Estimates, from a fitted model

# ML-estimated Poisson's ratio; ML-estimated Vickers hardness H_V [HV]; ML-estimated Debye temperature θ_D [kelvin]
Gd2HoTaO7 0.27 900 420
CuSnO3 0.30 662 393
Ti3Nb2Sn3O2 0.31 585 303
CdI4Na2 0.32 43 115
Ho6Mo2S3O10 0.29 765 372
TiLiCN 0.23 900 649
NiCo4Fe3 0.31 210 431
Rb2Ge2S5 0.27 120 183
NaAg2Bi4I15 0.31 65 109
KLuZnS3 0.25 220 243
H3Hf2Si3Ge2 0.23 587 401
K0.96Rb0.04 (Im-3m) 0.36 10 86.5
TmSb2 0.29 260 216
Hf0.7Zr0.3 0.30 220 240
Cs7Pd3BrCl18 0.27 90 139
CuFe2AsO 0.32 440 286